crystal & space group & system & method & remark & result \\
\hline
WO(As2O7) & C2/m & (100) surface & ML-r2SCAN+rVV10 & - & ionization potential (IP) 9.08 eV \\
LaGaF$_{6}$ & Fm$\bar{3}$m, #225 & - & ML-HSE06 & - & high-frequency dielectric constant ε$_{∞}$ 1.93 \\
amorphous Si70Sr30 oxynitride with 27% N & - & - & ML-r2SCAN with HSE06's shift & a learned potential made the glass; this method failed a lab check & estimated Tauc gap energy E$_{T}$ 5.26 eV \\
Rb$_{4}$Li$_{6}$NbGa$_{2}$AsO$_{12}$ & P$\bar{1}$, #2 & - & ML-r²SCAN & - & conduction-band effective mass 2.75 m_0 \\
MgCu2Ga & R-3m & - & ML-r2SCAN+rVV10 & - & ΔH$_{f}$ -0.13 eV atom⁻¹ \\
Mn$_{11}$Sb$_{8}$ & Pnma, #62 & (010) face & ML-RPBE & - & E$_{ads}$ of HCOO (RPBE) -1.87 eV \\
GaSb/Al$_{0.8125}$Ga$_{0.1875}$As$_{0.6875}$P$_{0.3125}$ interface on a (001) InP substrate & - & - & ML-HSE06 + SOC & this method failed a lab check & E$_{c}$(Al$_{0.8125}$Ga$_{0.1875}$As$_{0.6875}$P$_{0.3125}$) - E$_{c}$(GaSb) -0.37 eV \\
Ga$_{7}$Te$_{10}$(01$\bar{1}$2) [R32] covered by YZn(110) [Pm$\bar{3}$m] & - & - & ML-r2SCAN+rVV10 with HSE06 band edges & this method failed a lab check & n-SBH 0.67 eV \\
TlRhSe & P3m1, #156 & - & ML-r²SCAN & - & ΔH$_{f}$ -0.32 eV atom⁻¹ \\
amorphous Ge3In35Ba59Sb3 & - & - & ML-r2SCAN with HSE06's shift & a learned potential made the glass; this method failed a lab check & estimated Tauc gap energy E$_{T}$ 1.60 eV \\
non-crystalline (Ta$_{2}$O$_{5}$)$_{0.835}$(PbO)$_{0.165}$ & - & - & ML-r2SCAN+rVV10 & a learned potential made the glass & formation energy E$_{f}$ -2.94 eV atom⁻¹ \\
Co(0001) on Ta2O5(111) (B-type pentoxide structure) & - & - & ML-r2SCAN+rVV10 & this method failed a lab check & work of separation W$_{sep}$ 1.26 J/m² \\
MgZnGe2As4 & I-4 & Zn and Mg on each other's sites, charge: 0 & ML-r2SCAN+rVV10 & - & formation energy of a close antisite pair -0.08 eV \\
In$_{0.375}$Ga$_{0.625}$As/GaAs$_{0.25}$P$_{0.75}$ interface on a (001) GaAs substrate & - & - & ML-HSE06 + SOC & this method failed a lab check & E$_{c}$(GaAs$_{0.25}$P$_{0.75}$) - E$_{c}$(In$_{0.375}$Ga$_{0.625}$As) 0.47 eV \\
PbS & Fm-3m & Tl on Pb's site & ML-r2SCAN+rVV10 with HSE06 band edges & further charges may be stable & (0/−) charge transition level above the VBM 0.00 eV \\
Sr$_{3}$CuMnO$_{6}$ & C2/c, #15 & - & ML-r2SCAN+U and HSE06 & - & high-frequency dielectric constant ε$_{∞}$ 4.18 \\
Pt$_{6}$Si$_{5}$(001) [P2$_{1}$/m]/Al$_{2}$O$_{3}$(01$\bar{1}$2) [R$\bar{3}$c] interface, lattice match 3 & - & - & ML-r2SCAN+rVV10 & this method failed a lab check & work of separation W$_{sep}$ 1.49 J/m² \\
K$_{5}$Na$_{3}$Cl$_{8}$ & C2/c, #15 & at 300 K & ML-r2SCAN+rVV10 & - & monoisotopic lattice thermal conductivity 1.17 W/(m·K) \\
non-crystalline TiO$_{2}$–SiO$_{2}$ (63 mol% TiO$_{2}$, 37 mol% SiO$_{2}$) & - & - & an ML model of a learned potential & - & density 3.29 g/cm3 \\
Mn$_{2}$FeCrO$_{6}$ & P1, #1 & - & ML-r2SCAN+U & - & K$_{0}$ 198 GPa \\
non-crystalline Ga$_{10}$Se$_{18}$S$_{72}$ (at.%) & - & - & ML-r2SCAN+rVV10 & a learned potential made the glass & formation energy E$_{f}$ -0.08 eV atom⁻¹ \\
InGaP$_{2}$(100) [P$\bar{4}$m2] [zincblende (110)]/AlAs(110) [F$\bar{4}$3m] heterojunction & - & - & ML-r2SCAN+rVV10 with HSE06 band edges & - & E$_{v}$(InGaP$_{2}$) - E$_{v}$(AlAs) 0.22 eV \\
Sc$_{5}$MnCu$_{4}$ & P2/m, #10 & - & ML-r²SCAN & - & shear modulus of elasticity 38.7 GPa \\
non-crystalline Si$_{0.91}$Ti$_{0.09}$O$_{1.56}$N$_{0.3}$ & - & - & ML-r2SCAN+rVV10 & a learned potential made the glass & density 2.48 g/cm3 \\